Surrogate-model predictions

Crystal; Case; Method; Result
wurtzite GaN; C_i-Li_i pair; ML-estimated HSE06; reaction energy gain for C_i(+2) + Li_i(+1) → C_i–Li_i(+3) -0.61 eV
zinc-blende GaAs; Sc replacing a Ga atom paired with a V_As vacancy; ML-predicted HSE06; fixed-charge binding energy for Sc_Ga(0) + v_As(+1) → Sc_Ga–v_As(+1) 0.51 eV